## Al24PdRh3Sc4 in P4/mmm, (2 1 0) facet
ML-r2SCAN meta-GGA results
vacuum work function: 4.24 eV

## Mg4P3Rb in P4/mmm
ML-r2SCAN and r2SCAN+rVV10 results
low-frequency dielectric constant: 12.3

## Ni4Ir2Pt in Cmmm
ML-r2SCAN meta-GGA results
enthalpy of formation: 0.01 eV atom⁻¹

## niobium(110) on top of tantalum oxynitride (111)
ML-r2SCAN+rVV10 results
remark: this method failed a lab check
ideal work of separation (W_sep): 3.19 J/m^2